These calculated values have been blurred a little, so none is exact.

Within the approximate HSE06 hybrid DFT approximation, the metastable (1−/0) thermodynamic transition level above the valence band edge for S_{O}–N_{O} in monoclinic gallium oxide takes the value 2.47 eV.
If approximate r2SCAN meta-GGA is used for S on O's site next to S on O's site in β-Ga2O3 (C2/m), the resulting metastable (0/1+) thermodynamic transition level above the valence band edge is 0.81 eV.
Using approximate r2SCAN meta-GGA, we find that the metastable (0/1+) thermodynamic transition level above the valence band edge for H_{i}–Ge_{Ga} in GaN (gallium nitride) is 0.7 eV.
Within the approximate PBE0 approximation, the metastable (2−/1−) thermodynamic transition level above the valence band edge for the point defect In_{Hf} in HfO2 (hafnium oxide) (Pca21, No. 29) takes the value 6.16 eV.
